Estimates, from a fitted model

For each compound: ML-estimated band gap energy [eV]; ML-estimated Debye temperature [K]; ML-estimated high-frequency dielectric constant; ML-estimated volume per atom [Å³]; ML-estimated formation enthalpy [eV per atom]
KYSiTeS3 is 2.72, 228, 5.2, 27, -1.48
KIn(SnTe3)2 is 1.07, 137, 8.8, 36, -0.44
GaAs0.38P0.62 is 2.05, 395, 9.6, 21, -0.48
Cs2AgBiCl1.1I4.9 is 2.03, 123, 5.3, 41, -1.07
Ag2HfF2(SO3)2 is 3.58, 235, 3.26, 14.3, -1.82
KEuSn0.06Si0.94S4 is 1.70, 220, 5.1, 25, -1.54
Li0.009Tl0.001Bi2SeS2 (Pnma) is 0.81, 179, 15.9, 26, -0.32
Ba2AlAgTe4 is 1.74, 173, 6.7, 34, -1.23
Mn0.9Zn0.1TeMoO6 is 2.85, 314, 4.43, 13.6, -1.74
CuSn3(OBr2)2 is 2.05, 161, 5.5, 25, -1.03
Zr2Ag2AsSe5 is 1.06, 214, 11.7, 23, -0.90
ZrKCu2Se4 is 1.53, 195, 6.7, 24, -0.99
Cu2CdGeS2.9Se1.1 is 1.84, 273, 7.2, 21, -0.49
La0.27Ti1.73O2.28N0.66 is 0.41, 624, 8.4, 10.9, -2.93
Mg2.1Zn0.9N2 is 2.12, 557, 5.1, 12.3, -0.67
Cs2Hf0.01Zr0.99Br6 is 3.61, 127, 3.27, 36, -1.97
GeTe3O8 is 4.14, 297, 4.30, 14.3, -1.32
NaIn0.5Al0.5S2 is 3.40, 256, 4.07, 24, -1.25
Tl0.02Na0.98LaGa4S8 is 3.19, 272, 5.3, 22, -1.26
Li2Cd5Te4Se2 is 1.77, 172, 6.3, 29, -0.70
KIn5Te8 is 1.28, 143, 7.6, 36, -0.51
Sr2As0.9P0.1SbSe5 is 1.31, 198, 8.6, 28, -1.09
Sr3Ga2P4 (C2/c) is 1.63, 308, 8.3, 25, -1.00
Cs2AgBi0.13Sb0.87Br6 is 2.14, 139, 4.98, 36, -1.23
Ho2S0.9O2.1 is 4.64, 393, 4.53, 16.0, -3.72
Cu2CaMgS4 (I-42m) is 1.81, 296, 6.3, 19.9, -1.12
Ca3.19Sm0.81Bi3 is 0.25, 192, 12.7, 32, -1.04
Sn0.85Ge0.15Se is 0.86, 188, 15.7, 26, -0.42
NbAg3S4 is 2.44, 182, 4.93, 25, -0.52
K2V4O11 is 1.93, 358, 4.03, 14.5, -2.40
Cs9La4Fe3Cl21N2 is 2.83, 170, 3.03, 30, -2.14
GeAg2I6 is 1.60, 114, 6.1, 36, -0.30